Properties predicted by machine learning for possibly hypothetical materials.

1. MnAl2Te4 in R3m: ML-HSE06 clamped-ion dielectric permittivity ε(∞) 7.54
2. Ba2Ti6O13 in C2/m: ML-r2SCAN+U and HSE06 clamped-ion dielectric permittivity ε(∞) 5.88
3. BiRhSe3 in Pnma: ML-r²SCAN high-frequency dielectric constant ε_∞ (r2SCAN) 18.9
4. RaZrO3 in Pm-3m: ML-r²SCAN clamped-ion dielectric permittivity ε(∞) 4.56
5. MgSrLi2Se2F2 in P-1: ML-HSE06 clamped-ion dielectric permittivity ε(∞) 3.62
6. Y3InO6 in R-3: ML-r2SCAN0 clamped-ion dielectric permittivity ε(∞) 3.44
7. K3RbErTl3Bi12Se11 in R-3m: ML-r²SCAN high-frequency dielectric constant ε_∞ (r2SCAN) 12.3
8. Zn2Si2AsP3 in C2: ML-r²SCAN high-frequency dielectric constant ε_∞ (r2SCAN) 9.8
9. tantalum pentoxide in P2_12_12_1: ML-HSE06 clamped-ion dielectric permittivity ε(∞) 4.31
10. C6H2PO2F5 in C2/c: ML-r2SCAN0 clamped-ion dielectric permittivity ε(∞) 2.38
11. SnSi31O64 in C2: ML-HSE06 clamped-ion dielectric permittivity ε(∞) 2.23
12. Na4Li(CN2)2(N3) in I4/mmm: ML-r²SCAN high-frequency dielectric constant ε_∞ (r2SCAN) 2.80
13. sodium plumbite in C2/c: ML-r²SCAN high-frequency dielectric constant ε_∞ (r2SCAN) 4.10
14. BiSrF5 in C2/c: ML-HSE06 clamped-ion dielectric permittivity ε(∞) 2.52
15. ScGeBiO5 in R3m: ML-r²SCAN high-frequency dielectric constant ε_∞ (r2SCAN) 4.71
16. KAgS2O7 in P-1: ML-r²SCAN high-frequency dielectric constant ε_∞ (r2SCAN) 2.56
17. MnHfCl6 in P-31c: ML-HSE06, on the structure from r2SCAN+U+rVV10 HSE06 electronic dielectric constant 3.22
18. NaAgThS3 in Cmcm: ML-HSE06 clamped-ion dielectric permittivity ε(∞) 5.30
19. LaIn3Cr4O12 in Im-3: ML-r2SCAN+U and HSE06 clamped-ion dielectric permittivity ε(∞) 4.92
20. Sr2Mn2OS2F2 in I4/mmm: ML-r2SCAN and HSE06 clamped-ion dielectric permittivity ε(∞) 4.16
21. Y12Bi3AsO28 in C2/m: ML-HSE06 clamped-ion dielectric permittivity ε(∞) 4.19
22. In29AsSe10S21 in Pm: ML-HSE06 clamped-ion dielectric permittivity ε(∞) 6.27
23. NiLuTeO6 in P4_2nm: ML-HSE06 clamped-ion dielectric permittivity ε(∞) 5.12
24. CsNaGeSn5As6 in C2: ML-r²SCAN high-frequency dielectric constant ε_∞ (r2SCAN) 10.4